crystal & symmetry & system & functional & energy to exchange two nearby atoms [eV] \\
\hline
PdBi2 & Fm-3m & Bi and Pd on each other's sites, charge: 0 & ML-r2SCAN & 2.31 \\
orthorhombic GdGa$_{2}$ & Cmcm, orthorhombic & pair of Ga_Gd and Gd_Ga antisite defects, charge: 0 & ML-r2SCAN & 3.13 \\
triclinic Ir$_{2}$OsTe$_{8}$ & P-1, triclinic & pair of Ir_Os and Os_Ir antisite defects, charge: 0 & ML-r2SCAN & 0.15 \\
monoclinic Pd$_{2}$SeS$_{3}$ & P2$_{1}$, monoclinic & pair of Pd_Se and Se_Pd antisite defects, charge: 0 & ML-r2SCAN+rVV10 & 1.94 \\
GdLuSiO5 & P21/c & Lu and Si on each other's sites, charge: 0 & ML-r2SCAN+U & 4.16 \\
orthorhombic BaPd$_{2}$P$_{4}$ & Fddd, orthorhombic & pair of Ba_Pd and Pd_Ba antisite defects, charge: 0 & ML-r2SCAN & 4.06 \\
SrAl8GaSb2As7 & F-43m & As and Sb on each other's sites, charge: 0 & ML-r2SCAN+rVV10 & -0.28 \\
B3As2P & Cmc21 & P and B on each other's sites, charge: 0 & ML-r2SCAN+rVV10 & 2.75 \\
orthorhombic CuAl$_{2}$Ge$_{2}$O$_{7}$F$_{2}$ & Pnma, orthorhombic & pair of Al_Ge and Ge_Al antisite defects, charge: 0 & ML-r2SCAN & 0.92 \\
orthorhombic Nb$_{6}$Ir$_{2}$B$_{9}$ & Fmmm, orthorhombic & pair of B_Ir and Ir_B antisite defects, charge: 0 & ML-r2SCAN & 2.52 \\
monoclinic Tl$_{2}$BiInS$_{4}$ & C2/m, monoclinic & pair of Bi_In and In_Bi antisite defects, charge: 0 & ML-r2SCAN & 0.17 \\
rhombohedral germanium monosulfide & R-3m, rhombohedral & pair of Ge_S and S_Ge antisite defects, charge: 0 & ML-r2SCAN+rVV10 & 2.07 \\
monoclinic Pr$_{2}$ScGaO$_{6}$ & P2$_{1}$/c, monoclinic & pair of Ga_Pr and Pr_Ga antisite defects, charge: 0 & ML-r2SCAN & 3.68 \\
Al2Te & Cmcm & Al and Te on each other's sites, charge: 0 & ML-r2SCAN+rVV10 & 1.60 \\
orthorhombic BaMnO$_{2}$At & Cmcm, orthorhombic & pair of Ba_At and At_Ba antisite defects, charge: 0 & ML-r2SCAN+rVV10 & 5.77 \\
tetragonal Sr$_{3}$Zr$_{3}$InB$_{3}$O$_{15}$ & P-42m, tetragonal & pair of Sr_In and In_Sr antisite defects, charge: 0 & ML-r2SCAN & 1.78 \\